1. Mg₆MoSi₁₄Y₉ (R3̄m, rhombohedral): ML-r²SCAN heat of formation -0.58 eV/atom
2. Au₆IrNi₃Zn₆ (P4/n, tetragonal): ML-r²SCAN heat of formation -0.18 eV/atom
3. AgGaHg₂Te₄ (Pmn2₁, orthorhombic): ML-HSE06+D3 heat of formation -0.24 eV/atom
4. Ni₂Rh₂SiSn (P4mm, tetragonal): ML-r²SCAN heat of formation -0.46 eV/atom
5. Ag5Sn5Bi2 (I4/mmm): ML-r²SCAN+rVV10 heat of formation 0.13 eV/atom
6. BaIn₂Na₄Se₈Ti (C2/m, monoclinic): ML-HSE heat of formation -1.21 eV/atom
7. CaCsN₉Zr₆ (P312, trigonal): ML-r²SCAN heat of formation -1.67 eV/atom
8. Ni₇P₂Sb₂Sr (C2/m, monoclinic): ML-r²SCAN heat of formation -0.46 eV/atom